{"compound": "Ca2YZn9", "space_group": "R-3m", "method": "ML-r²SCAN", "imaginary dielectric function ε_2 (interband only) at 1.25 eV": 29.8}
{"compound": "SrAu2GaAg", "space_group": "P4/nmm", "method": "ML-r²SCAN", "imaginary dielectric function ε_2 (interband only) at 1.25 eV": 27.4}
{"compound": "monoclinic SmTiGe2Pt4", "space_group": "#12", "method": "ML-r²SCAN", "imaginary dielectric function ε_2 (interband only) at 1.25 eV": 26.8}
{"compound": "orthorhombic intermetallic La2Ag4Zn5", "space_group": "#69", "method": "ML-r²SCAN", "imaginary dielectric function ε_2 (interband only) at 1.25 eV": 29.9}
{"compound": "orthorhombic vanadium gold silicide V12Au3Si", "space_group": "#47", "method": "ML-r²SCAN", "imaginary dielectric function ε_2 (interband only) at 1.25 eV": 47.7}
{"compound": "orthorhombic intermetallic La3CuPr2", "space_group": "#65", "method": "ML-r²SCAN", "imaginary dielectric function ε_2 (interband only) at 1.25 eV": 36.1}
{"compound": "Y2PdGe3", "space_group": "Fmmm", "method": "ML-r²SCAN", "imaginary dielectric function ε_2 (interband only) at 1.25 eV": 15.1}
{"compound": "Sr2Pt2Mg", "space_group": "Pmmn", "method": "ML-r²SCAN", "imaginary dielectric function ε_2 (interband only) at 1.25 eV": 18.9}
{"compound": "hexagonal Ti4AuN2S", "space_group": "#187", "method": "ML-r²SCAN", "imaginary dielectric function ε_2 (interband only) at 1.25 eV": 36.0}
{"compound": "Y4Mn17Nb6Cr2Sn8", "space_group": "P-62m", "method": "ML-r²SCAN", "imaginary dielectric function ε_2 (interband only) at 1.25 eV": 29.7}
{"compound": "tetragonal intermetallic FeSrRu2", "space_group": "#139", "method": "ML-r²SCAN", "imaginary dielectric function ε_2 (interband only) at 1.25 eV": 27.7}
{"compound": "tetragonal calcium nickel boride Ca2Ni5B4", "space_group": "#139", "method": "ML-r²SCAN", "imaginary dielectric function ε_2 (interband only) at 1.25 eV": 25.1}
{"compound": "Au4Ga", "space_group": "Cmmm", "method": "ML-r²SCAN", "imaginary dielectric function ε_2 (interband only) at 1.25 eV": 22.8}
{"compound": "Al4Ca3Mg", "space_group": "P4/mmm", "method": "ML-r²SCAN", "imaginary dielectric function ε_2 (interband only) at 1.25 eV": 28.5}
{"compound": "cubic lanthanum platinum silicide La4PtSi12", "space_group": "#229", "method": "ML-r²SCAN", "imaginary dielectric function ε_2 (interband only) at 1.25 eV": 35.4}
{"compound": "monoclinic nickel titanium sulfide NiTi2S4", "space_group": "#8", "method": "ML-r²SCAN", "imaginary dielectric function ε_2 (interband only) at 1.25 eV": 18.3}
{"compound": "monoclinic Sb3Ru5Au4", "space_group": "#6", "method": "ML-r²SCAN", "imaginary dielectric function ε_2 (interband only) at 1.25 eV": 35.5}
{"compound": "trigonal intermetallic Sc2Pt2Rh5", "space_group": "#156", "method": "ML-r²SCAN", "imaginary dielectric function ε_2 (interband only) at 1.25 eV": 50.3}
{"compound": "orthorhombic intermetallic ScCoNiZn", "space_group": "#74", "method": "ML-r²SCAN", "imaginary dielectric function ε_2 (interband only) at 1.25 eV": 37.6}
{"compound": "orthorhombic Sc7NbZn4Co2Ag4", "space_group": "#25", "method": "ML-r²SCAN", "imaginary dielectric function ε_2 (interband only) at 1.25 eV": 27.8}
{"compound": "tetragonal zirconium gold antimonide Zr7AuSb2", "space_group": "#139", "method": "ML-r²SCAN", "imaginary dielectric function ε_2 (interband only) at 1.25 eV": 32.1}
{"compound": "Sc8Cu2Hg2Pt3Rh", "space_group": "P-4m2", "method": "ML-r²SCAN", "imaginary dielectric function ε_2 (interband only) at 1.25 eV": 11.9}
{"compound": "Y2Zr4Sc18In11Cu3", "space_group": "P-3", "method": "ML-r²SCAN", "imaginary dielectric function ε_2 (interband only) at 1.25 eV": 30.3}
{"compound": "orthorhombic intermetallic UIn2", "space_group": "#63", "method": "ML-r²SCAN", "imaginary dielectric function ε_2 (interband only) at 1.25 eV": 38.6}